Machine-learning estimates, not calculations

| crystal | space group | case | theory | result |
|---|---|---|---|---|
| wurtzite AlN | - | complex of the O_N substitutional defect and Fe at an interstitial site at nearest-neighbour separation | ML-predicted HSE06 | binding energy (positive if they attract) (Fermi level at mid-gap) -0.36 eV |
| hexagonal La2O3 | - | nearest-neighbour configuration of Hf on the La sublattice and Ti on the La sublattice | ML-predicted HSE06 | reaction energy gain for Hf_La(-1) + Ti_La(-1) → Hf_La–Ti_La(-2) 0.3 eV |
| corundum (Al2O3) | - | Ni interstitial in the first coordination shell of substitutional K on the Al site | ML-predicted HSE06 | binding energy (positive if they attract) (K_Al(-1) + Ni_i(+2) → K_Al–Ni_i(+1)) 2.48 eV |
| β-Ga2O3 | - | P at an O site beside Al replacing a Ga atom | estimated HSE06 | binding energy (positive if they attract) (Al_Ga(0) + P_O(+5) → Al_Ga–P_O(+5)) 0.08 eV |
| h-BN | P63/mmc | 1NN complex of C occupying one B site with a single Mg atom replacing B | ML-HSE06 | Fermi-level-dependent binding energy at the conduction band's bottom 0.5 eV |
| orthorhombic Si2N2O | - | N interstitial beside Ti on the Si site | ML-predicted HSE06 | binding energy (attraction positive) for Ti_Si(0) + N_i(0) → Ti_Si–N_i(0) 0.52 eV |
| wurtzite GaN | P63mc | Cr at an interstitial site in the first coordination shell of P substituting for Ga | surrogate HSE06 | fixed-charge binding energy (q = +4) -1.56 eV |
| HfZrO4 | Pc | Ca on Hf's site next to Y on Hf's site, an ordered alloy | estimated HSE06 | charge-conserving binding energy for Ca_Hf(0) + Y_Hf(0) → Ca_Hf–Y_Hf(0) 0.61 eV |
| β-Si3N4 | P63/m | B_Si-P_N pair | estimated HSE06 | binding energy with the Fermi level at the conduction band's bottom -0.1 eV |
| 4H-SiC | - | B_Si-Li_Si complex | surrogate HSE06 | binding energy (attraction positive) for B_Si(0) + Li_Si(+1) → B_Si–Li_Si(+1) 0.98 eV |
| monoclinic ZrO2 | - | Ge at a site normally held by Zr immediately neighbouring As on the O sublattice | ML-HSE06 | neutral complex dissociation energy 1.51 eV |
| Si-I | - | Ag_Si substitutional defect adjacent to the Li_i defect | ML-HSE06 | binding energy of the pair in charge state -1 1.2 eV |
| rutile SnO2 | P42/mnm | Cl_i defect as a nearest neighbour of a single Ga atom replacing Sn | surrogate HSE06 | binding energy (positive if they attract) (Ga_Sn(+1) + Cl_i(+1) → Ga_Sn–Cl_i(+2)) 0.93 eV |
| baddeleyite-type HfO2 | - | Ag_Hf-N_O pair | ML-estimated HSE06 | neutral-state association energy 3.88 eV |
| bixbyite In2O3 | - | first-neighbour pair formed by a single Li atom replacing In and substitutional Be on the In site | ML-predicted HSE06 | complex binding energy for total charge 0 1.35 eV |
| zircon-type ZrSiO4 | - | Ga_Zr-La_Zr complex | ML-estimated HSE06 | charge-conserving binding energy for Ga_Zr(-1) + La_Zr(-1) → Ga_Zr–La_Zr(-2) -0.05 eV |
| α-quartz SiO2 | - | Ag_Si-N_O complex | ML-estimated HSE06 | binding energy with pair and constituents neutral 3.29 eV |
| zinc-blende InP | - | complex of a V_In vacancy and interstitial Cr | estimated HSE06 | charge-neutral pair binding energy 2.79 eV |
| 2H-WSe2 | - | P_Se-S_Se complex | estimated HSE06 | binding energy evaluated at the valence band's top -0.02 eV |
| diamond-cubic Ge | - | nearest-neighbor pair of a Cr_i interstitial and substitutional N on the Ge sublattice | estimated HSE06 | Fermi-level-dependent binding energy at the conduction band's bottom 1.64 eV |
| tetragonal SrTiO3 | I4/mcm | Ag_Sr-C_O pair | estimated HSE06 | binding energy (positive if they attract) (Ag_Sr(-1) + C_O(0) → Ag_Sr–C_O(-1)) 0.69 eV |
| bixbyite Y2O3 | - | Fe_Y-H_i complex | ML-estimated HSE06 | neutral binding energy 3 eV |
| wurtzite ZnO | P63mc | vacancy of Zn next to interstitial C | estimated HSE06 | complex binding energy, v_Zn(-1) + C_i(+2) → v_Zn–C_i(+1) 4.17 eV |
| cubic diamond (C) | - | interstitial Co atom as a nearest neighbour of an empty C lattice site | estimated HSE06 | binding energy of the neutral pair 7.16 eV |
| cubic Sc2O3 | Ia-3 | substitutional Si on the Sc sublattice paired with a Sn_Sc substitution | ML-predicted HSE06 | pair binding energy at total charge 0 0.68 eV |
| zinc-blende GaP | - | Cd_Ga-C_i pair | ML-predicted HSE06 | fixed-charge binding energy (q = 0) 0.79 eV |